Machine-learning estimates, not calculations

According to ML-estimated r²SCAN+rVV10, the NdGaO3 (001) (Pnma)/ScPtSb (110) (F-43m) interface has a W_sep of 1.76 J m⁻². At the ML-estimated r²SCAN+rVV10 level, the RbHoSe2 (10-14) (R-3m)/AlSb (110) (F-43m) interface shows a W_sep of 0.54 J m⁻². According to ML-estimated r²SCAN+rVV10, P4/mmm FePt(001) on I4/mmm ZrH2(101) has a W_sep of 3.77 J m⁻². At the ML-estimated r²SCAN+rVV10 level, W (110) bonded to Ga-terminated Ti2GaC (0001) (211 MAX type) (remark: this method has passed no lab check, and failed one on pairs that react) shows a W_sep of 4.51 J m⁻². At the ML-estimated r²SCAN+rVV10 level, F-43m TiPtGe(110) on Fddd Sc2Te3(001) shows a W_sep of 1.87 J m⁻². At the ML-estimated r²SCAN+rVV10 level, the YZn (100) (Pm-3m)/Pd20Te7 (11-20) (R-3) interface shows a W_sep of 3.57 J m⁻². At the ML-estimated r²SCAN+rVV10 level, the Hf2Ge (101) (I4/mcm)/YB4 (110) (P4/mbm) interface shows a W_sep of 3.54 J m⁻². At the ML-estimated r²SCAN+rVV10 level, Ir (111) bonded to NbSi2 (0001) (C40 type) (remark: this method has passed no lab check, and failed one on pairs that react) shows a W_sep of 4.84 J m⁻². At the ML-estimated r²SCAN+rVV10 level, the Ca (100) (Fm-3m)/MnTe (10-12) (P63/mmc) interface (remark: this method failed a lab check: work of separation) shows a W_sep of 1.41 J m⁻². At the ML-estimated r²SCAN+rVV10 level, the PtSn (10-10) (P63/mmc)/Rh (100) (Fm-3m) interface shows a W_sep of 3.16 J m⁻². According to ML-estimated r²SCAN+rVV10, Fm-3m RbCl(100) on P63/mmc BaAgP(10-10) has a W_sep of 0.53 J m⁻². At the ML-estimated r²SCAN+rVV10 level, the ZrS (001) (P4/nmm)/LiF (100) (Fm-3m) interface (remark: this method failed a lab check: work of separation) shows a W_sep of 0.29 J m⁻². At the ML-estimated r²SCAN+rVV10 level, the YPt2 (110) (Fd-3m)/Cu2ZnGeS4 (110) (I-42m) interface (remark: this method failed a lab check: work of separation) shows a W_sep of 1.78 J m⁻². According to ML-estimated r²SCAN+rVV10, the Nb5B6 (010) (Cmmm)/ScRh3 (110) (Pm-3m) interface has a W_sep of 5.11 J m⁻². According to ML-estimated r²SCAN+rVV10, the V3Si (110) (Pm-3n)/Ni3Sn4 (001) (C2/m) interface has a W_sep of 3.5 J m⁻². According to ML-estimated r²SCAN+rVV10, Pm-3m ErMg(100) on Pm-3m TmTl(110) has a W_sep of 2.08 J m⁻². According to ML-estimated r²SCAN+rVV10, the LaH2 (111) (Fm-3m)/SrZn2P2 (0001) (P-3m1) interface (remark: this method failed a lab check: work of separation) has a W_sep of 1.8 J m⁻². At the ML-estimated r²SCAN+rVV10 level, the PbCl2 (001) (Pnma)/CdCl2 (0001) (R-3m) interface shows a W_sep of 0.21 J m⁻². According to ML-estimated r²SCAN+rVV10, Pnma TiB(001) on Pbcn V2C(010) has a W_sep of 4.66 J m⁻². According to ML-estimated r²SCAN+rVV10, the Ag (111) (Fm-3m)/Nd2O2Se (0001) (P-3m1) interface (remark: this method failed a lab check: work of separation) has a W_sep of 0.83 J m⁻². According to ML-estimated r²SCAN+rVV10, the VN (100) (Fm-3m)/Mo (110) (Im-3m) interface has a W_sep of 3.1 J m⁻². At the ML-estimated r²SCAN+rVV10 level, the SnF3 (100) (Fm-3m)/CuPN2 (101) (I-42d) interface shows a W_sep of 0.81 J m⁻². According to ML-estimated r²SCAN+rVV10, C2/m Nb2Se(100) on Pm-3m ScRh3(110) has a W_sep of 3.27 J m⁻². According to ML-estimated r²SCAN+rVV10, Fd-3m ZrMo2(110) on R3c BiAlO3(11-20) (remark: this method failed a lab check: work of separation) has a W_sep of 4.15 J m⁻².